## amorphous Ti0.6Al0.4O1.71Cl0.19 on InGaAs2
ML-r2SCAN with hybrid band edges results
remark: a learned potential made the glass; this method failed a lab check
conduction band offset (Ti0.6Al0.4O1.71Cl0.19 relative to InGaAs2): 1.84 eV